Estimated by a model fitted to DFT

{"compound": "cubic LuMg(100)/cubic ScNi2(100)", "method": "ML-r2SCAN+rVV10", "interfacial work of separation [J/m2]": 3.29}
{"compound": "Im-3m Li(110) on Pnnm CaBr2(110)", "method": "ML-r2SCAN+rVV10", "remark": "this method failed a lab check: work of separation", "interfacial work of separation [J/m2]": 0.42}
{"compound": "orthorhombic Cu3Sn(001)/orthorhombic PtSi(011)", "method": "ML-r2SCAN+rVV10", "interfacial work of separation [J/m2]": 1.89}
{"compound": "trigonal HfS2(0001)/cubic C(100)", "method": "ML-r2SCAN+rVV10", "interfacial work of separation [J/m2]": 1.56}
{"compound": "Fm-3m Rb2PtCl6(100) on P4/mbm RbAlF4(001)", "method": "ML-r2SCAN+rVV10", "interfacial work of separation [J/m2]": 0.19}
{"compound": "Fm-3m Co2MnSi(111) on I4/mcm Zr2Ni(110)", "method": "ML-r2SCAN+rVV10", "interfacial work of separation [J/m2]": 4.55}
{"compound": "R-3m CuInO2(11-20) on Pnma SrZrO3(010)", "method": "ML-r2SCAN+rVV10", "interfacial work of separation [J/m2]": 1.36}
{"compound": "C2/m Ni3Sn4(100) on Pnma Sr2Ge(001)", "method": "ML-r2SCAN+rVV10", "remark": "this method failed a lab check: work of separation", "interfacial work of separation [J/m2]": 1.8}
{"compound": "P4/mcc NbTe4(111) on R-3m MgB9N(0001)", "method": "ML-r2SCAN+rVV10", "remark": "this method failed a lab check: work of separation", "interfacial work of separation [J/m2]": 1.52}
{"compound": "Im-3m Na(111) on F-43m SiC(111)A", "method": "ML-r2SCAN+rVV10", "remark": "this method failed a lab check: work of separation", "interfacial work of separation [J/m2]": 1.48}
{"compound": "Fm-3m Rh(100) on Fm-3m PrN(100)", "method": "ML-r2SCAN+rVV10", "remark": "this method failed a lab check: work of separation", "interfacial work of separation [J/m2]": 3.03}
{"compound": "cubic PrHg(100)/hexagonal La(0001)", "method": "ML-r2SCAN+rVV10", "interfacial work of separation [J/m2]": 1.91}
{"compound": "cubic Pt(100)/cubic VFeSb(100)", "method": "ML-r2SCAN+rVV10", "remark": "this method failed a lab check: work of separation", "interfacial work of separation [J/m2]": 4.23}
{"compound": "P4/mmm FePd(001) on P-3m1 SnSe2(0001)", "method": "ML-r2SCAN+rVV10", "remark": "this method failed a lab check: work of separation", "interfacial work of separation [J/m2]": 3.07}
{"compound": "tetragonal BaNb4O6(001)/orthorhombic PdGe(011)", "method": "ML-r2SCAN+rVV10", "interfacial work of separation [J/m2]": 1.08}
{"compound": "MoC(10−10) covered by Li(110)", "method": "ML-r2SCAN+rVV10", "remark": "this method has passed no lab check, and failed one on pairs that react", "interfacial work of separation [J/m2]": 2.97}
{"compound": "monoclinic ZrSe3(001)/orthorhombic ZnSiN2(010)", "method": "ML-r2SCAN+rVV10", "interfacial work of separation [J/m2]": 0.43}
{"compound": "rhombohedral TeO3(0001)/orthorhombic ZnO2H2(010)", "method": "ML-r2SCAN+rVV10", "interfacial work of separation [J/m2]": 1.59}
{"compound": "cubic Ca2Nb2O7(110)/cubic Y2Ti2O7(110)", "method": "ML-r2SCAN+rVV10", "interfacial work of separation [J/m2]": 2.66}
{"compound": "orthorhombic HfGe2(010)/orthorhombic BaPd(111)", "method": "ML-r2SCAN+rVV10", "interfacial work of separation [J/m2]": 1.86}
{"compound": "cubic YAg(111)/cubic Mo(110)", "method": "ML-r2SCAN+rVV10", "interfacial work of separation [J/m2]": 2.92}
{"compound": "hexagonal InGaO3(10-12)/cubic Mg2Ge(110)", "method": "ML-r2SCAN+rVV10", "interfacial work of separation [J/m2]": 1.81}
{"compound": "rhombohedral Sb2Te3(0001)/hexagonal K3P(10-10)", "method": "ML-r2SCAN+rVV10", "interfacial work of separation [J/m2]": 0.45}
{"compound": "rhombohedral Ni3Se2(11-20)/tetragonal ZrO2(100)", "method": "ML-r2SCAN+rVV10", "remark": "this method failed a lab check: work of separation", "interfacial work of separation [J/m2]": 1.6}